1. Sr$_2$BaHfO$_6$ in Fm$\bar{3}$m: ML-r²SCAN+U shifted to the HSE06 gap direct absorption at 589 nm 0.0 per μm
2. Mg$_3$B$_2$N$_4$ in I$\bar{4}$: ML-DFT-r2SCAN density 2.50 g/cm³
3. GaWN3 in R3c: ML-DFT-r2SCAN zero point energy 76 meV/atom
4. Pt(001) on Li2SiO3(100) (lithium metasilicate structure): ML-r²SCAN+rVV10 (remark: this method failed a lab check) work of adhesion (at most twice the metal's surface energy) 0.71 J/m²
5. C$_9$H$_{11}$N$_3$O$_2$Sn in P$\bar{1}$: ML-r²SCAN + SOC valence spin splitting 0.00 meV
6. CdIn$_8$SiCl$_{14}$ in R$\bar{3}$: ML-r²SCAN+rVV10 hole density of states mass 5.0 m_e
7. Sr$_3$La$_3$ZrVCu in P1: ML-DFT-r2SCAN interband ε2 (0.75 eV) 47.4
8. Ta2Nb2CrMoC6 in P-4m2: ML-DFT-r2SCAN cohesive energy 7.36 eV/atom